Machine-learning estimates, not calculations

We ran estimated r2SCAN on silicon hopping via vacancies in GaSb (F-43m) (zinc-blende, on Ga's site, paired with a vacancy of Ga, charge -2) and found that its migration barrier is 1.85 eV.

We ran ML-predicted HSE06 on the Ga vacancy directly beside Mn substituting for Ga in zinc-blende GaAs and found that its binding energy of the neutral pair is 0.38 eV.